Ca4Mn2Te7 (Cmce) by ML-r2SCAN+U → C66 16.9 GPa
Zr6P2S (C2/m) by ML-r²SCAN → C66 90.2 GPa
YZrVRh (P4mm) by ML-r²SCAN → C66 46.6 GPa
Ca8RhZn2 (C2/m) by ML-r²SCAN → C66 14.3 GPa